Neural-network predictions for real and hypothetical materials (not calculations).

ML-r2SCAN+rVV10 predicts that P4/mmm TaRu(110) on P-421m BaTe3(001) (remark: this method failed a lab check) has an ideal work of separation (W_sep) of 2.6 J m⁻².
ML-r2SCAN meta-GGA predicts that amorphous Si50Al46Y4 oxide (remark: a learned potential made the glass) has a formation energy E_f of -3.0 eV/atom.
ML-r2SCAN+rVV10 with HSE06 band edges gives the hexagonal MoSe2(0001)/orthorhombic YF3(010) heterointerface a valence-band edge of MoSe2 above that of YF3 of 5.4 eV.
ML-r2SCAN+rVV10 gives amorphous Zr55La45 oxide (remark: a learned potential made the glass) a density of 5.8 g cm⁻³.
ML-r2SCAN meta-GGA gives a stack with a mixed oxide of aluminum (50%) and tellurium (50%) between amorphous SiO2 and amorphous HfO2 (remark: a learned potential made the glass; this method failed a lab check; the HfO2 is largely crystalline) a V_th shift of -0.37 V.
an ML model of a dielectric-dependent hybrid+SOC predicts that the BaTiO3–Ca0.5Ba0.5SnO3 heterointerface grown on La0.5Bi0.5ScO3(001) (remark: this method failed a lab check) has a conduction-band edge of Ba0.5Ca0.5SnO3 above that of BaTiO3 of 0.0 eV.
ML-r2SCAN meta-GGA gives SrCaSi12 (No. 123) a shear elastic modulus of 47 GPa.
ML-r2SCAN meta-GGA predicts that amorphous Fe74B17Li9 (remark: a learned potential made the glass; the modulus is about 15% above a fully relaxed glass's) has a Young's modulus of elasticity of 144 GPa.
ML-HSE06 hybrid DFT predicts that a (100) slab of SrMgGe2O6 (No. 15) (from the bulk band edges) has an E_vac − E_VBM of 7.5 eV.
ML-r2SCAN meta-GGA predicts that Ba2FeNbO6 (No. 225) (remark: without LO-TO splitting) has a highest optical phonon frequency at Γ of 770 1/cm.
an ML model of a dielectric-dependent hybrid+SOC gives the β-In0.5Al1.5O3–β-Ga0.5Al1.5O3 heterointerface grown on β-Ga2O3(001) (remark: this method failed a lab check) a conduction-band edge of β-Al1.5Ga0.5O3 above that of β-Al1.5In0.5O3 of 0.4 eV.
ML-r2SCAN meta-GGA gives the a-Al2O3–Zn3Cu interface (remark: a learned potential made the glass) an unrelaxed work of adhesion of 0.7 J m⁻².
ML-HSE06+SOC gives the CdTe–Hg0.5Mg0.5Se0.4375Te0.5625 heterointerface grown on InSb(110) (remark: this method failed a lab check) a conduction-band edge of Hg0.5Mg0.5Se0.4375Te0.5625 above that of CdTe of -0.6 eV.
ML-DD-RSH-CAM gives F vacancy in Ba3TiF10 (Cmcm) (remark: further charges may be stable) a donor level (1+/0) above E_v of 7.0 eV.
ML-r2SCAN meta-GGA predicts that a (10-14) slab of Sr2Ca3F10 (No. 166) has a surface energy γ of 0.5 J m⁻².
ML-r2SCAN+rVV10 gives amorphous Sb33Se40S27 (remark: a learned potential made the glass) a Young's modulus of elasticity of 20 GPa.
ML-r2SCAN meta-GGA predicts that amorphous 48.7SiO2-17.3Al2O3-23.1BaO-10.9B2O3 (mol%) (remark: a learned potential made the glass) has a static k value of 6.8.
ML-DFT (PBEsol) predicts that a (211) slab of Fe4Pt4Ge (No. 139) has a surface energy γ of 2.0 J m⁻².
ML-r2SCAN meta-GGA predicts that Pd at infinite dilution in W (No. 223) has an enthalpy of solution from the pure element of 0.7 eV.
ML-r2SCAN meta-GGA predicts that a dilute As solute in Ir (Fm-3m) has an enthalpy of solution from the pure element of 1.6 eV.
ML-r2SCAN, quasi-harmonic to first order gives InTi3N4 (No. 221) a r2SCAN-calculated average linear thermal expansivity at room temperature of 12 ×10⁻⁶ K⁻¹.
ML-r2SCAN meta-GGA predicts that a (121) slab of HfTa4C5 (No. 87) has a work function of 3.4 eV.
ML-r2SCAN+rVV10 with HSE06 band edges gives the rhombohedral Al2O3(11-23)/tetragonal CuInSe2(110) heterointerface a valence-band edge of Al2O3 above that of CuInSe2 of -3.0 eV.
ML-r2SCAN+D3 gives amorphous As36Ga28Sn12S24 (remark: a learned potential made the glass) a formation energy E_f of -0.3 eV/atom.
ML-r2SCAN meta-GGA predicts that a (102) slab of Hg3BeSe4 (No. 121) (from the bulk band edges) has an E_vac − E_VBM of 5.6 eV.
ML-HSE06 hybrid DFT gives Cs3IO5 (No. 63) a predicted VBM–CBM gap of 3.9 eV.
ML-r2SCAN+rVV10 with HSE06 band edges gives a vacant O site (Va_O) in C4H6O2N2 (No. 14) (remark: further charges may be stable) an acceptor ionization energy (0/1−) of 4.7 eV.
ML-HSE06+SOC gives the Al0.0625Ga0.9375As0.375P0.625–Zn0.125Mg0.875S0.875Se0.125 heterointerface grown on GaAs(001) (remark: this method failed a lab check) a valence-band edge of Al0.0625Ga0.9375As0.375P0.625 above that of Zn0.125Mg0.875S0.875Se0.125 of 2.1 eV.
ML-HSE06+SOC gives In0.6875Al0.3125As0.3125Sb0.6875/AlAs on AlSb(001) (remark: this method failed a lab check) a conduction-band edge of AlAs above that of In0.6875Al0.3125As0.3125Sb0.6875 of 0.0 eV.
ML-r2SCAN meta-GGA gives a (001) slab of Ag2Ga2Sn (No. 12) a surface energy γ of 0.5 J m⁻².
ML-r2SCAN+D4 gives a (01-18) slab of MgZr (No. 166) a work function of 3.7 eV.
ML-HSE06 hybrid DFT gives a vacant Nb site (Va_Nb) in CsBeNbSe4 (No. 82) (remark: further charges may be stable) an acceptor ionization energy (0/1−) of 1.4 eV.